Predictions of a model fitted to DFT.

formula & symmetry & theory & (ρλ)_max (worst transport axis) [×10⁻¹⁶ Ω m²] \\
\hline
Sc$_8$Rb$_3$S$_{12}$ & P2/m, #10 & ML-r²SCAN+rVV10 & 268 \\
SnGaRh$_2$ & Cmcm, #63 & ML-r2SCAN & 24.8 \\
MnMoAs4 & Cm & ML-r2SCAN & 96 \\
Au$_2$Ni$_7$Sr$_3$ & R-3m, #166 & ML-r2SCAN & 29.5 \\
SnTi$_4$O$_8$ & R-3m, #166 & ML-r2SCAN & 333 \\
BaCo$_2$Nb$_2$ & P4/mbm, #127 & ML-r2SCAN & 47.8 \\
RhRuHf$_4$ & P4/mmm, #123 & ML-r2SCAN & 23.3 \\
Sc$_3$Mg$_3$Li$_{13}$O$_3$ & P4/mmm, #123 & ML-r2SCAN & 58 \\
CoCrAs4 & Cm & ML-r2SCAN & 130 \\
Ga$_3$CoSc$_4$ & Pmm2, #25 & ML-r2SCAN & 67 \\
ThIn$_3$Cu$_5$Sb$_2$W$_2$ & Pnma, #62 & ML-r2SCAN & 66 \\
NbTaLa$_2$N$_5$ & Cmc2$_1$, #36 & ML-r2SCAN & 112 \\
Zn$_5$La$_4$ & I4/mmm, #139 & ML-r2SCAN & 29.7 \\
Sr$_6$PS$_4$ & Cmcm, #63 & ML-r²SCAN+rVV10 & 893 \\
IrRhTi$_4$ & C2/m, #12 & ML-r2SCAN & 22.7 \\
Ti$_3$Mg$_2$Ca & Cmmm, #65 & ML-r2SCAN & 61 \\